- Cl9Fe2Rb3: ML-estimated elastic constant C44 ~ 6.9 GPa

Students should remember that half-Heusler TiPtSb has an ML-estimated thermal conductivity of 5.9 W/(m K).

Cs2K4Zn2O5 — ML-estimated high-frequency dielectric constant: 3.0

Na2S3 — ML-estimated forbidden gap: 2.3 eV

BaLi1.5Cd11.5 | ML-estimated second-order elastic constant C11 | 74 GPa

Likewise, Hg0.88Cd0.12Se (I-4m2, No. 119) possesses an ML-estimated energy gap of 0.57 electron volts.

Just to confirm, the room-temperature ML-estimated work function Φ of Co5Ge3 is 5.09 eV.

Slide 4: Dy2Se3 (Pnma, No. 62) at a glance
ML-estimated bandgap: 1.75 eV

For comparison, Mo(SnO2)2 has an ML-estimated fundamental gap of 2.35 eV.

Regarding EuPt3, its ML-estimated formation enthalpy is -0.8 eV/atom.

The ML-estimated highest phonon frequency of Cr2Si3Rh3 equals 430 cm⁻¹.

Among its properties, Ca(ReO4)2 has an ML-estimated melting point of 1100 kelvin.